# Approximate values from a learned model for known or invented materials (not first-principles results)

film of hexagonal carbon(0001) on cubic zinc diselenide (100) by ML-r²SCAN+rVV10 with HSE06 band edges (remark: this method failed a lab check) => Schottky barrier Φ$_n$ 0.70 eV
film of α-W(110) on tetragonal Ba$_4$As$_2$O(001) by ML-r²SCAN+rVV10 with HSE06 band edges (remark: this method failed a lab check) => Schottky barrier Φ$_n$ -0.11 eV
film of orthorhombic LaRh(010) on chalcopyrite CaGeN$_2$(001) by ML-r²SCAN+rVV10 with HSE06 band edges (remark: this method failed a lab check) => Schottky barrier Φ$_n$ 2.24 eV
Pmmn CuTe(001) on P42/mnm TiO2(100) by ML-r²SCAN+rVV10 with HSE06 band edges (remark: this method failed a lab check) => Schottky barrier Φ$_n$ 0.52 eV
film of hexagonal vanadium aluminum carbide (0001) on cuprite cuprous oxide (110) by ML-r²SCAN+rVV10 with HSE06 band edges (remark: this method failed a lab check) => Schottky barrier Φ$_n$ 0.73 eV
Ccce AuSn4(010) on Fm-3m Mg2Si(110) by ML-r²SCAN+rVV10 with HSE06 band edges (remark: this method failed a lab check) => Schottky barrier Φ$_n$ 0.18 eV
film of rhombohedral Bi$_3$Se$_4$(0001) on rock-salt magnesium oxide (100), lattice match 2 by ML-r²SCAN+rVV10 with HSE06 band edges (remark: this method failed a lab check) => Schottky barrier Φ$_n$ 4.92 eV
film of hexagonal molybdenum mononitride (10$\bar{1}$0) on rhombohedral KLaO$_2$(10$\bar{1}$4) by ML-r²SCAN+rVV10 with HSE06 band edges (remark: this method failed a lab check) => Schottky barrier Φ$_n$ 1.76 eV
film of B2 HoRh(110) on cubic silicon(100) by ML-r²SCAN+rVV10 with HSE06 band edges (remark: this method failed a lab check; 4f levels left out) => Schottky barrier Φ$_n$ 0.50 eV
film of hexagonal lanthanum(0001) on tetragonal AlInP$_2$(100) [zincblende (110)], lattice match 2 by ML-r²SCAN+rVV10 with HSE06 band edges (remark: this method failed a lab check) => Schottky barrier Φ$_n$ 0.87 eV
P6/mmm NbB2(10-11) on P-3m1 BaMg2Sb2(10-11) by ML-r²SCAN+rVV10 with HSE06 band edges (remark: this method failed a lab check) => Schottky barrier Φ$_n$ 0.45 eV
film of L12 NbIr$_3$(110) on cubic calcium fluoride (111) by ML-r²SCAN+rVV10 with HSE06 band edges (remark: this method failed a lab check) => Schottky barrier Φ$_n$ 3.09 eV
film of face-centered cubic silver(100) on tetragonal Cu$_2$CdSiTe$_4$(001) by ML-r²SCAN+rVV10 with HSE06 band edges (remark: this method failed a lab check) => Schottky barrier Φ$_n$ 0.44 eV
film of orthorhombic ditungsten carbide (101) on trigonal Sm$_2$O$_2$Se(01$\bar{1}$1) by ML-r²SCAN+rVV10 with HSE06 band edges (remark: this method failed a lab check; 4f levels left out) => Schottky barrier Φ$_n$ 0.94 eV
film of hexagonal niobium diboride (10$\bar{1}$1) on trigonal lanthanum oxide (01$\bar{1}$1) by ML-r²SCAN+rVV10 with HSE06 band edges (remark: this method failed a lab check) => Schottky barrier Φ$_n$ 2.05 eV
film of L21 Co$_2$MnGe(110) on columbite magnesium niobate (100) by ML-r²SCAN+rVV10 with HSE06 band edges (remark: this method failed a lab check) => Schottky barrier Φ$_n$ 1.99 eV